| formula | method | remark | formation energy relative to the pure elements [eV per atom] |
|---|---|---|---|
| amorphous Ge<sub>0.57</sub>Sn<sub>0.19</sub>Ga<sub>0.19</sub>In<sub>0.05</sub>O<sub>x</sub> | ML-r2SCAN+rVV10 | a learned potential made the glass | -1.7 |